- Ca(111) on Ta-terminated TaN(0001) (ε-TaN structure): ML-r²SCAN+rVV10 (remark: this method failed a lab check) work of separation 2.73 J/m²
- Sn(100) on LiGaO2(100) (β-NaFeO2 type): ML-r²SCAN+rVV10 (remark: this method failed a lab check) work of separation 1.17 J/m²
- Tl(0001) on S-ended Ti2SC(0001) (211 MAX structure): ML-r²SCAN+rVV10 (remark: this method failed a lab check) work of separation 1.13 J/m²
- CuPd(110) on Ti-ended Ti2AlC(0001) (211 MAX structure): ML-r²SCAN+rVV10 (remark: this method failed a lab check) work of separation 4.95 J/m²
- Pd(001) on MoB2(01−12) (rhombohedral MoB2 type): ML-r²SCAN+rVV10 (remark: this method failed a lab check) work of separation 4.15 J/m²
- Pt(001) on W-ended W2B(001) (CuAl2 structure): ML-r²SCAN+rVV10 (remark: this method failed a lab check) work of separation 6.17 J/m²
- K(110) on MgF2(101) (rutile type): ML-r²SCAN+rVV10 (remark: this method failed a lab check) work of separation 0.32 J/m²
- Os(0001) on Ti2N(111) (anti-rutile type): ML-r²SCAN+rVV10 (remark: this method failed a lab check) work of separation 4.27 J/m²
- Os(0001) on ZnO(11−20) (wurtzite type): ML-r²SCAN+rVV10 (remark: this method failed a lab check) work of separation 1.80 J/m²
- TiN(001) on KMgF3(110) (cubic perovskite type): ML-r²SCAN+rVV10 (remark: this method failed a lab check) work of separation 0.63 J/m²
- Ni(001) on SrO-terminated SrTiO3(001) (cubic perovskite type): ML-r²SCAN+rVV10 (remark: this method failed a lab check) work of separation 1.19 J/m²
- Pb(001) on BaO-terminated BaZrO3(001) (cubic perovskite type): ML-r²SCAN+rVV10 (remark: this method failed a lab check) work of separation 0.44 J/m²
- Ni(001) on Mo2C(111) (ζ-Fe2N type): ML-r²SCAN+rVV10 (remark: this method failed a lab check) work of separation 4.08 J/m²
- Na(110) on SrMoO4(001) (scheelite type): ML-r²SCAN+rVV10 (remark: this method failed a lab check) work of separation 0.53 J/m²
- Sn(100) on YSi(010) (CrB structure): ML-r²SCAN+rVV10 (remark: this method failed a lab check) work of separation 1.64 J/m²
- CoAl(110) on ZrSi(111) (FeB type): ML-r²SCAN+rVV10 (remark: this method failed a lab check) work of separation 3.18 J/m²